TiB2–β-Ga2O3(100) interface by ML-r²SCAN => interface energy E_int -0.37 J/m^2
CuCaF4 (F-43c, no. 219) by ML-r²SCAN => m_h* 17.1 m_e
Sn2Ga2Se5(11-1) surface (C2/c, no. 15) by ML-r2SCAN+rVV10 => ionization potential 5.23 eV
Pd5Ni (Pmmm, no. 47) by ML-r²SCAN => estimated band gap 0.00 eV
ScPt3–diamond(110) interface by ML-r²SCAN => interface energy E_int 4.40 J/m^2
Ga4AuErSi2 (R-3m, no. 166) by ML-r²SCAN => B_0 88 GPa
AlIn2P3 (Cc, no. 9) by ML-r2SCAN+rVV10 => mean κ_lat at 300 K with no phonon–isotope scattering (r2SCAN phonon BTE) 26.5 W m⁻¹ K⁻¹
Zn2Ta2O7/SiGe stack by ML-r2SCAN with hybrid band edges (remark: a learned potential made the glass; this method failed a lab check) => conduction-edge offset (barrier for electrons) 1.26 eV
LiCuSi2Pt2O8 (P1, no. 1) by ML-r2SCAN+U => B_0 105 GPa
Cu2YTlF8 (I422, no. 97) by ML-GW (G₀W₀@r2SCAN) => estimated band gap 4.63 eV
Nb3Sc6Sr2NaO20 (Pnma, no. 62) by ML-r²SCAN => modulus of rigidity 87 GPa
amorphous Sb oxynitride with 36% N by ML-r²SCAN (remark: a learned potential made the glass) => estimated band gap including tail states 1.90 eV
Pt(111) in contact with C(111) (diamond structure) by ML-r2SCAN+rVV10 (remark: this method failed a lab check) => work of separation W_sep 2.08 J/m^2
largely disordered Au3Al/Al2O3 by ML-r²SCAN (remark: a learned potential made the glass) => rigid work of separation 1.48 J/m^2
lithium orthotantalate (Li3TaO4) (I-43m, no. 217), oxygen vacancy defect (VO) by ML-HSE (remark: further charges may be stable) => ε(+/0) − E_v 4.59 eV
glassy Al0.54Si0.46O1.368N0.241 by ML-r²SCAN (remark: a learned potential made the glass) => formation energy -2.69 eV per atom
crystalline MoPd/HfO2, with 4.5 O/nm² at the interface by ML-r²SCAN (remark: a learned potential made the glass) => rigid work of separation 2.60 J/m^2
La2Sn2O7(100) [Fd-3m] deposited on Zr3GeO8(001) [I-42m] by ML-r2SCAN+rVV10 (remark: this method failed a lab check) => work of separation W_sep 1.82 J/m^2
WTl4TeO12 (P321, no. 150) by ML-r²SCAN => m_h* 5.1 m_e
V2CrTe3Se (Cm, no. 8) by ML-r²SCAN => bare plasma frequency ω_pl 0.93 eV
ThNH (R-3m, no. 166) by ML-r²SCAN => modulus of rigidity 59 GPa
CuCa6Sb2 (P-62m, no. 189), pair of Ca_Sb and Sb_Ca antisite defects, charge: 0 by ML-r²SCAN => antisite pair formation energy (nearby sites) 3.25 eV
Fe2SrPN (Cmcm, no. 63) by ML-r²SCAN => bare plasma frequency ω_pl 0.71 eV
CrI2O6 (P21, no. 4) by ML-r²SCAN => m_h* 8.6 m_e